Rough figures, taken from calculations and perturbed at random

| formula | space group | system | method | remark | result |
|---|---|---|---|---|---|
| polar orthorhombic HfO2 | Pca21 | Ti interstitial migration, doubly positive, unpaired electrons: 2 | approximate HSE | r2SCAN's barrier changed by +0.40 eV from the smaller supercell to the larger, so it may not be converged in the cell's size; If the spin changes on the way, to 0 unpaired electrons, the barrier in r2SCAN could be as low as 2.57 eV | migration energy barrier along the [0 0 1] direction 2.75 eV |
| 4H-CSi | P63mc | Hf interstitial migration, net charge +4 | approximate r²SCAN | - | migration energy in the (0 0 1) plane 1.78 eV |
| BN | P63/mmc | F migration by the interstitial mechanism, hexagonal, charge -1 | approximate r²SCAN | - | migration energy in the (0 0 1) plane 0.26 eV |